* tetragonal Cu4(FeO4)Te (space group #85): ML-r2SCAN+rVV10 total magnetic moment per atom 0.001 μB/atom